Compound; Space group; Functional; Predicted band gap [eV]
Sc12Nb5V3In10Si3; P4/mmm; ML-r²SCAN; 0.00